formula; symmetry; case; theory; remark; result
film of TiAl (101) on zircon-type YVO4 (110); -; -; ML-r2SCAN+rVV10 with HSE06 band edges; -; n-SBH 0.3 eV
monoclinic sodium tantalum tungsten nitride NaTaWN4; P21; Mg at the Na position; an ML model of the study of a defect (r2SCAN, against HSE06's band edges); further charges may be stable; energy of formation of the defect with the Fermi energy at the gap centre, in the growth limit that favours it 0.2 eV
In0.44Ga0.29Sn0.27Ox glass; -; -; ML-r2SCAN+rVV10; a learned potential made the glass; mass density 6.4 g/cm³
stack of two LiAlSe2S6 monolayers; -; -; ML-r2SCAN+rVV10; this method failed a lab check; work of adhesion 0.27 J/m2
TaNi2/AlAs (001) interface; -; -; ML-r²SCAN; -; areal energy density of the interface 1.2 J/m2
tetragonal intermetallic Zr3Mn4Ga6Pt2; I4/mmm; -; ML-r²SCAN; -; enthalpy of formation -0.6 eV/atom
hexagonal Ru (10-11) covered by tetragonal SrO2 (001); -; -; ML-r2SCAN+rVV10; this method failed a lab check; interfacial work of separation 4.0 J/m2
Al0.1875Ga0.8125As0.6875Sb0.3125/ZnxCd1−xS (x = 0.4375), pseudomorphic on GaAs(110); -; -; ML-HSE06 with spin–orbit coupling; this method failed a lab check; valence band offset E_v(Al0.1875Ga0.8125As0.6875Sb0.3125) − E_v(Zn0.4375Cd0.5625S) 1.9 eV
amorphous Ta74Ca16P10 oxide; -; -; ML-r2SCAN+rVV10; a learned potential made the glass; mass density 6.6 g/cm³
orthorhombic yttrium gallium nitride Y4GaN5; Cccm; -; ML-r²SCAN; -; estimated energy gap 0.7 eV
monoclinic potassium thorium uranium nitride K2ThUN4; P2/m; -; ML-r²SCAN; -; effective mass of holes 1.2 m₀
Ti0.84Al0.11Lu0.05O1.92 glass; -; -; ML-r²SCAN; a learned potential made the glass; static relative permittivity ε_r 27
cubic KLiBaSrH6; F-43m; -; ML-r²SCAN; -; high-frequency dielectric constant ε_∞ (r2SCAN) 3.6
rhombohedral CdAl4As4O; R3m; at T = 300 K; ML-r²SCAN; -; lattice thermal conductivity κ_l in the absence of isotopic disorder 15 W/(m·K)
Cs2ThTl2GeTe6; C2/m; -; ML-HSEsol; -; enthalpy of formation -0.8 eV/atom
RuGa/BP (001) interface; -; -; ML-r²SCAN; -; areal energy density of the interface 1.1 J/m2
Be2Ni3O8; R-3m; -; ML-r2SCAN+U; -; effective mass of electrons 1.1 m₀
silicon lanthanum oxynitride glass (La/(Si+La) = 0.06, N/(N+O) = 0.15); -; -; ML-r²SCAN; a learned potential made the glass; energy of formation -2.6 eV/atom
cubic Li6AlH12Ir; Im-3m; (211) face, from the bulk band edges; ML-HSE; -; ionization energy 6.3 eV
amorphous SiO2/HfO2 with an oxide layer of 75% Sn and 25% Na; -; -; ML-r²SCAN; "a learned potential made the glass; this method failed a lab check; the HfO2 is largely crystalline"; Vth change -0.45 V
orthorhombic GeSi7N8; Pmm2; -; ML-r²SCAN; -; estimated energy gap 2.0 eV
cubic antiperovskite Ca3SiO; -; antisite O on the Si sublattice; ML-HSE; further charges may be stable; transition level ε(0/+1) measured from the VBM 0.3 eV
monoclinic potassium rubidium cobalt nitride KRbCo4N4; P2/m; -; ML-r²SCAN; -; enthalpy of formation -0.1 eV/atom
Ge0.16Sb0.26Te0.34Se0.24 glass; -; -; ML-r2SCAN with HSE06's shift; "a learned potential made the glass; this method failed a lab check"; estimated Tauc gap energy E_T 0.8 eV